Please note that all values here are machine-learned estimates of the indicated method's results, not actual calculations or measurements. Some random noise has been added.

Using ML-predicted r2SCAN, we find that the dopant segregation energy for one Te atom in place of a host Si atom at an interface site in the TiN/Si(001) stack (remark: an idealized interface) is -3.2 eV.
The value we adopt for the ML-predicted HSE06 neutral-pair binding energy (positive when the pair is more stable than its separate neutral parts) of P on the C sublattice in the first coordination shell of a substitutional La atom in C is about 1.6 eV.
As for F at a site normally held by S and Se at a site normally held by S on neighbouring sites in MoS2 (P63/mmc), the binding energy (separated minus paired, all defects neutral) with ML-predicted HSE06 comes out at about 0.4 eV.
Density functional theory with ML-predicted r2SCAN puts the interface segregation energy for an extra W atom between lattice sites located at the Si(001)/HfSn boundary (remark: an idealized interface) at -2.5 eV.
At the ML-predicted r2SCAN level, the segregation energy per atom (most stable interface position minus a position inside the semiconductor) for an interstitial Au atom at an interface site in the Ti3Cu4 (relaxed from COD 1525233)/Si(001) stack (remark: an idealized interface) is about -2.78 eV.
The ML-predicted r2SCAN+rVV10 value of the work of separation after relaxation for a film of Sn(100) on niobium monoxide-type NbO(110) with 6.0 atoms/nm² of Cr at the interface (remark: this method has passed no lab check, and failed one on pairs that react) is about 2.9 J/m2.
The table lists the ML-predicted r2SCAN minimum segregation energy (interface minus semiconductor interior, at the most favourable site) for one Ag atom in an interstitial position at the plane of contact between Ca and SiGe(110) (remark: an idealized interface) as -1.84 eV.
The entry for the Pt(111)-on-B-ended aluminium diboride-type TiB2(0001) interface carrying B impurities at 3.6e14 cm⁻² (remark: not checked against measurements) records the ML-predicted r2SCAN interfacial work of separation (both surfaces relaxed, impurity retained by the one that binds it more strongly) as 2.58 J/m2.
At the ML-predicted HSE06 level, the pair binding energy (energy of the isolated neutral defects minus that of the neutral pair) for the Mg_Ge substitutional defect adjacent to Cu at a site normally held by Ge in SiGe, ordered as zinc blende (the real alloy is random) is 0.99 eV.
The table lists the ML-predicted HSE06 neutral-state binding energy for substitutional Sn on the In site immediately neighbouring Sr occupying one Ga site in In0.5Ga0.5As, with In and Ga in alternate (001) planes (the real alloy is mostly random) as 1.3 eV.
For a system consisting of ZrO2-ended BaZrO3(001) (cubic perovskite structure) coated with Ta(110), with H at 3/4 monolayer coverage at the boundary (remark: this method failed a lab check: a work of adhesion's change between two substrates), the ML-predicted r2SCAN+rVV10 work of separation (relaxed separated slabs minus the joined interface, per unit area, with the impurity on its preferred side) is about 1.0 J/m2.
For a single Ni interstitial taken up by a vacancy on the P sublattice in zinc-blende InP, the ML-predicted HSE06 binding energy (energy released when two neutral defects form a neutral pair) is about 1.61 eV.
Turning to In occupying one Ge site located at the Ge(111)/NbO (relaxed from COD 1010410) boundary (remark: an idealized interface), the ML-predicted r2SCAN segregation energy (best interface site versus semiconductor bulk, negative values favour pile-up) amounts to -1.8 eV.
